Surrogate-model predictions

* Tl(0001) on Ta2C(01−12) (anti-CdI2 structure): ML-estimated r²SCAN+rVV10 (remark: this method has passed no lab check, and failed one on pairs that react) W<sub>sep</sub> 2.09 J/m2
* Pm-3m LuPd(111) on Im-3m Cr(100): ML-estimated r²SCAN+rVV10 W<sub>sep</sub> 2.69 J/m2
* fcc Cu(111) deposited on tetragonal MgF<sub>2</sub>(100): ML-estimated r²SCAN+rVV10 (remark: this method failed a lab check: work of separation) W<sub>sep</sub> 0.36 J/m2
* cubic Nb<sub>3</sub>Sn(110) deposited on hexagonal K<sub>3</sub>Bi(0001): ML-estimated r²SCAN+rVV10 (remark: this method failed a lab check: work of separation) W<sub>sep</sub> 0.94 J/m2
* B2 YbIn(100) deposited on orthorhombic K<sub>2</sub>SO<sub>4</sub>(001): ML-estimated r²SCAN+rVV10 (remark: this method failed a lab check: work of separation) W<sub>sep</sub> 0.55 J/m2
* Cu3Au-type VIr<sub>3</sub>(110) deposited on cubic TmAu(110): ML-estimated r²SCAN+rVV10 W<sub>sep</sub> 3.98 J/m2
* Pm-3m HoRh(100) on I-42d CaGeN2(001): ML-estimated r²SCAN+rVV10 (remark: this method failed a lab check: work of separation) W<sub>sep</sub> 2.75 J/m2
* hexagonal In<sub>2</sub>Se<sub>3</sub>(10-10) deposited on orthorhombic CrSBr(001): ML-estimated r²SCAN+rVV10 W<sub>sep</sub> 0.15 J/m2
* orthorhombic perovskite-structured LaGaO<sub>3</sub>(100) covered by La(001): ML-estimated r²SCAN+rVV10 (remark: this method failed a lab check: a work of adhesion's change between two substrates) W<sub>sep</sub> 2.16 J/m2
* chalcopyrite MgGeP<sub>2</sub>(100) deposited on cuprite Cu<sub>2</sub>O(111): ML-estimated r²SCAN+rVV10 W<sub>sep</sub> 1.34 J/m2
* P63/mmc Ti(10-11) on Fd-3m YRh2(100): ML-estimated r²SCAN+rVV10 W<sub>sep</sub> 4.46 J/m2
* hexagonal MoP(10-11) deposited on hexagonal YGa<sub>2</sub>(0001): ML-estimated r²SCAN+rVV10 W<sub>sep</sub> 2.97 J/m2
* face-centered cubic Pt(110) deposited on tetragonal TiAl<sub>3</sub>(001): ML-estimated r²SCAN+rVV10 W<sub>sep</sub> 5.52 J/m2
* orthorhombic SrSn(010) deposited on trigonal NiTe<sub>2</sub>(0001): ML-estimated r²SCAN+rVV10 W<sub>sep</sub> 1.04 J/m2
* B2 ThTe(110) deposited on orthorhombic LaGaO<sub>3</sub>(110): ML-estimated r²SCAN+rVV10 (remark: this method failed a lab check: work of separation) W<sub>sep</sub> 1.86 J/m2
* half-Heusler HoNiSb(110) deposited on tetragonal Cu<sub>2</sub>HgSiTe<sub>4</sub>(103): ML-estimated r²SCAN+rVV10 W<sub>sep</sub> 1.24 J/m2
* tetragonal TaTe<sub>4</sub>(110) deposited on monoclinic MgV<sub>2</sub>O<sub>6</sub>(10-1): ML-estimated r²SCAN+rVV10 (remark: this method failed a lab check: work of separation) W<sub>sep</sub> 0.34 J/m2